Estimates from a network trained on simulations for known or invented materials (not calculations):

crystal & method & remark & result \\
\hline
Zn0.6875Mg0.3125S0.125Te0.875/Hg0.25Mg0.75Se on InSb(001) & ML-HSE06 with spin–orbit coupling & this method failed a lab check & conduction band offset (Hg0.25Mg0.75Se relative to Zn0.6875Mg0.3125S0.125Te0.875) -0.72 eV \\
InAs/Hg0.25Zn0.5Mg0.25S heterojunction grown on Ge0.875Sn0.125(110) & ML-HSE06 with spin–orbit coupling & this method failed a lab check & conduction band offset (Hg0.25Zn0.5Mg0.25S relative to InAs) 0.25 eV \\
ZnO/Ga0.8125Al0.1875N heterojunction grown on InN(0001) & ML-HSE06 with spin–orbit coupling & this method failed a lab check & conduction band offset (Al0.1875Ga0.8125N relative to ZnO) 0.32 eV \\
In0.875Ga0.125As0.625P0.375/Ge heterojunction grown on InP(110) & ML-HSE06 with spin–orbit coupling & this method failed a lab check & conduction band offset (Ge relative to In0.875Ga0.125As0.625P0.375) -0.12 eV \\
Zn0.5Hg0.5Se/InP0.75As0.25 heterojunction grown on In0.4375Al0.5625P(001) & ML-HSE06 with spin–orbit coupling & this method failed a lab check & conduction band offset (InAs0.25P0.75 relative to Hg0.5Zn0.5Se) 0.55 eV \\
GaSb0.625As0.375/In0.0625Al0.3125Ga0.625As0.875P0.125 heterojunction grown on GaAs(001) & ML-HSE06 with spin–orbit coupling & this method failed a lab check & conduction band offset (In0.0625Al0.3125Ga0.625As0.875P0.125 relative to GaAs0.375Sb0.625) 0.06 eV \\
InP0.0625As0.9375/Zn0.1875Cd0.1875Mg0.625S0.3125Se0.6875 heterojunction grown on InP(001) & ML-HSE06 with spin–orbit coupling & this method failed a lab check & conduction band offset (Zn0.1875Cd0.1875Mg0.625S0.3125Se0.6875 relative to InAs0.9375P0.0625) 0.91 eV \\
In0.75Al0.1875Ga0.0625As/In0.5Ga0.5As0.1875P0.8125 heterojunction grown on InP(001) & ML-HSE06 with spin–orbit coupling & this method failed a lab check & conduction band offset (In0.5Ga0.5As0.1875P0.8125 relative to In0.75Al0.1875Ga0.0625As) 0.31 eV \\